Properties predicted by machine learning for materials that may not exist.

ML-r²SCAN gives Ag2As2O7 (No. 227) a G-modulus of 91 GPa.
ML-r²SCAN predicts that the (010) surface of TmNi4Ge (Cmmm) has a work function of 3.8 eV.
ML-r2SCAN+rVV10 predicts that the Rh (100)/single-layer BiOCl contact has an unrelaxed W_sep of 0.8 J m-2.
ML-HSE06 gives C26H38N6S2 (No. 2) an optical permittivity ε_opt of 2.8.
ML-r²SCAN gives Sr3Pd4Y4 (Immm) a room-temperature resistivity of 65 μΩ-cm.
ML-r²SCAN predicts that V3Bi5S10(110) surface (No. 44) has a work function of 4.5 eV.
ML-RPBE predicts that PaGe2(131) surface (No. 63) has a H adsorption energy (RPBE) of -0.1 eV.
ML-r2SCAN+rVV10 predicts that PbTi3O7 (001) with a CdCl2 (0001) overlayer, fit 4 (remark: this method failed a lab check) has an ideal work of separation (W_sep) of 0.3 J m-2.
ML-r2SCAN+rVV10 with HSE06 band edges gives the Sb (0001)/single-layer ZrSe2 contact (remark: this method failed a lab check) a Schottky barrier height for electrons of 0.2 eV.
ML-r2SCAN+rVV10 gives SrYCuTe2S (No. 63) a valence-band hole effective mass of 0.6 m₀.
ML-r2SCANh predicts that Y12AuPa3O28 (No. 3) has a formation enthalpy of -3.6 eV atom⁻¹.
ML-HSE06 gives Tl2SnClF5 (No. 107) an estimated band-gap energy of 4.8 eV.
ML-r²SCAN gives chromium(III) carbodiimide (No. 167) a formation enthalpy of -0.2 eV atom⁻¹.
ML-r²SCAN predicts that melt-quenched amorphous Si-Al-Sc-O-N (cation ratio Si:Al:Sc = 63:27:10, N/(N+O) = 0.3) (remark: a learned potential made the glass) has an estimated E_g (with band tails) of 3.2 eV.
ML-HSE06 predicts that SrMg2Ni6P6O24 (No. 148) has an optical permittivity ε_opt of 3.1.
ML-r²SCAN predicts that Au and Pt on each other's sites in PtAu (P-3m1) (charge: 0) has a swap energy ΔE_swap for two nearby atoms of 0.1 eV.
ML-HSE06 + spin-orbit coupling gives Cd0.125Mg0.875Se/GaP on InP(001) (remark: this method failed a lab check) a VBM of the first layer relative to the second layer of -1.5 eV.
ML-r2SCAN+rVV10 with HSE06 band edges predicts that Pd (100) on a CaO (100) substrate (remark: this method failed a lab check) has a Schottky barrier height for electrons of 2.9 eV.
ML-HSE06 on a learned potential's paths predicts that B vacancy migration in SnB3O6 (No. 14) (ion charge: 2, path: the easiest) has a migration energy barrier of 1.9 eV.
ML-r²SCAN predicts that BaY2Rh2O7(014) surface (No. 59) (from the bulk band edges) has an ionisation energy of 4.4 eV.
ML-r2SCAN+rVV10 gives Cs2PbSe2 (No. 2) a valence-band hole effective mass of 4 m₀.
ML-r2SCAN with hybrid band edges predicts that the 4H-SiC/a-La0.9Sc0.1O0.91N0.39 interface (remark: a learned potential made the glass; this method failed a lab check) has an electron injection barrier of -0.4 eV.
ML-r2SCAN+rVV10 with HSE06 band edges predicts that interstitial H in CsGaSb2 (P42/mnm) (remark: further charges may be stable) has a trap level E_t − E_v (+/0) of 0.5 eV.
ML-r²SCAN predicts that AgBi2SbS6 (No. 146) has a G-modulus of 13 GPa.